Approximate values from a learned model for possibly hypothetical materials

We ran an ML model of a learned potential on a-Ge–Te–Se (32 at.% Ge, 60 at.% Te and 8 at.% Se) and found that its dens. is 5.2 g/cm³.
When amorphous As61Sc31Ti4Y4 oxide is calculated with an ML model of a learned potential, the dens. is 3.8 g/cm³.
We ran an ML model of a learned potential on a-Ge–Si–Sb–Te–Se (14 at.% Ge, 26 at.% Si, 13 at.% Sb, 21 at.% Te and 26 at.% Se) and found that its dens. is 4.4 g/cm³.
When amorphous yttrium silicon magnesium oxide (Si/(Y+Si+Mg) = 0.33, Mg/(Y+Si+Mg) = 0.26) is calculated with an ML model of a learned potential, the dens. is 3.9 g/cm³.
We ran an ML model of a learned potential on a-ScGaON (24.2 at.% Sc, 19.8 at.% Ga, 36.4 at.% O and 19.6 at.% N) and found that its dens. is 4.2 g/cm³.
When a-Ge–As–Se–S (40 at.% Ge, 21 at.% As, 17 at.% Se and 22 at.% S) is calculated with an ML model of a learned potential, the dens. is 4.2 g/cm³.
We ran an ML model of a learned potential on amorphous Sb43La31Ta15Ti11 oxide and found that its dens. is 5.5 g/cm³.
When amorphous silicon yttrium oxide (Y/(Si+Y) = 0.34) is calculated with an ML model of a learned potential, the dens. is 3.2 g/cm³.
We ran an ML model of a learned potential on amorphous Ge22Sb23Se28Te27 and found that its dens. is 5.3 g/cm³.
We ran an ML model of a learned potential on amorphous Si60Al30La10 oxide and found that its dens. is 2.8 g/cm³.
We ran an ML model of a learned potential on amorphous silicon yttrium tantalum oxide (Y/(Si+Y+Ta) = 0.24, Ta/(Si+Y+Ta) = 0.13) and found that its dens. is 3.6 g/cm³.
When amorphous Sb16Ge7S77 is calculated with an ML model of a learned potential, the dens. is 3.0 g/cm³.
We ran an ML model of a learned potential on amorphous As30Ge14Si11Se36Te9 and found that its dens. is 4.2 g/cm³.
When a-SiTaTiON (26.3 at.% Si, 6.8 at.% Ta, 2.5 at.% Ti, 44.5 at.% O and 20 at.% N) is calculated with an ML model of a learned potential, the dens. is 3.7 g/cm³.
We ran an ML model of a learned potential on a-As–Sb–Se (23 at.% As, 13 at.% Sb and 64 at.% Se) and found that its dens. is 4.6 g/cm³.
We ran an ML model of a learned potential on amorphous Si45Ta32Al23 oxide and found that its dens. is 3.9 g/cm³.